ML estimates for materials that may not exist (not first-principles results).

ML-r²SCAN+rVV10 run on Pmmn CrSBr(001) on I4/mcm SrS2(112) finished: d_min (film–substrate) = 3.19 Å
ML-r²SCAN+rVV10 run on NaTl-type LiGa (111) on tetragonal molybdenum disilicide (001) finished: d_min (film–substrate) = 2.42 Å
ML-r²SCAN+rVV10 run on hexagonal hafnium (10-10) on rhombohedral KLaO2 (0001) finished: d_min (film–substrate) = 3.62 Å
ML-r²SCAN+rVV10 run on Pnma TiSi(001) on P21212 As2SO6(001) finished: d_min (film–substrate) = 1.94 Å
ML-r²SCAN+rVV10 run on fcc silver (111) on gallium tantalate (010) [P2/c] finished: d_min (film–substrate) = 2.46 Å
ML-r²SCAN+rVV10 run on Ia-3 Y2O3(110) on P3221 SiO2(01-11) finished: d_min (film–substrate) = 1.62 Å
ML-r²SCAN+rVV10 run on Fm-3m Al(110) on P21/c La2Si2O7(011) finished: d_min (film–substrate) = 1.84 Å
ML-r²SCAN+rVV10 run on monoclinic Cu2SiSe3 (010) on rhombohedral magnesium titanate (10-14) finished: d_min (film–substrate) = 1.71 Å